Machine-learning estimates, not calculations

When Pt(111) on N-ended MoN(11−20) (δ-MoN structure) is calculated with ML-estimated r2SCAN+rVV10 (remark: this method has passed no lab check, and failed one on pairs that react), the work of separation is 1.94 J/m².

When PtIn$_{2}$(110)/ZrGe(010) is calculated with ML-estimated r2SCAN+rVV10, the work of separation is 2.12 J/m².

When BaAg$_{2}$(011)/Sr$_{3}$As$_{4}$(010) is calculated with ML-estimated r2SCAN+rVV10 (remark: this method failed a lab check: work of separation), the work of separation is 0.75 J/m².

When LaMg(110)/tetragonal GeO$_{2}$(110) is calculated with ML-estimated r2SCAN+rVV10 (remark: this method failed a lab check: work of separation), the work of separation is 2.44 J/m².

We ran ML-estimated r2SCAN+rVV10 on Pm-3m CoGa(110) on Pnma MoO3(100) (remark: this method failed a lab check: work of separation) and found that its work of separation is 1.02 J/m².

We ran ML-estimated r2SCAN+rVV10 on TaRu(101)/Ir(111) and found that its work of separation is 6.2 J/m².

When InSe(0001) [P$\bar{6}$m2]/La$_{2}$O$_{2}$Te(101) is calculated with ML-estimated r2SCAN+rVV10, the work of separation is 0.37 J/m².

When Cu$_{3}$Al(001)/InAs(111)A is calculated with ML-estimated r2SCAN+rVV10 (remark: this method failed a lab check: work of separation), the work of separation is 1.36 J/m².